According to ML-r²SCAN+rVV10, non-crystalline hafnium scandium phosphorus oxynitride (Hf0.57Sc0.24P0.19O0.79N0.79) (remark: a learned potential made the glass) has a formation energy of -2.55 eV/atom. According to ML-r²SCAN+rVV10, Ga9SbPbS13 (Pca21) has a predicted band gap of 2.38 eV.